A fitted model's guesses for real and hypothetical materials

Compound	Space group	Method	Estimated electronic band gap [eV]
Ca2GaReBi2O12	P-1	ML-r2SCAN+U	1.60
SPSe3	Pnma	ML-r2SCAN+rVV10	0.35
NaCaBiWO6	Amm2	ML-r2SCAN	3.22
ZrNCl	P4/nmm, no. 129	ML-r2SCAN	2.29
zinc vanadium oxide Zn₂V₃O₈	C2/m, no. 12	ML-r2SCAN+U+rVV10	0.95
scandium tantalum titanium carbide Sc₆TaTi₂C₆	Cm, no. 8	ML-r2SCAN	0.00
monoclinic EuI₂	-	ML-r2SCAN+rVV10	1.18
lanthanum iridium gold nitride La₈IrAu₂N	P1̄, no. 2	ML-r2SCAN	0.00
Au5IrAs3	Imm2	ML-r2SCAN	0.00
strontium magnesium sulfide SrMg₂S₃	P3̄m1, no. 164	ML-r2SCAN	3.04
RbZn2I4Br	C2/m	ML-vdW-DF3-opt2	2.65
thallium lanthanum copper oxide TlLaCu₆O₈	Fm3̄m, no. 225	ML-r2SCAN+U	0.13
tungsten vanadium telluride WVTe₄	P6̄m2, no. 187	ML-r2SCAN+rVV10	0.00
Ba-Sr-Ca compound BaSr₅Ca₆	Immm, no. 71	ML-r2SCAN	0.00
Rb₂In(HPO₃)₂Br	P3̄m1, no. 164	ML-r2SCAN	4.57
Y₃BSn	Pm3̄m, no. 221	ML-r2SCAN+rVV10	0.00